Estimates for ideal, clean interfaces

surrogate r2SCAN+rVV10 gives MoSi<sub>2</sub>(101) (I4/mmm) covered by Mg(0001) (P6<sub>3</sub>/mmc) an ideal work of separation of 2.22 J m⁻².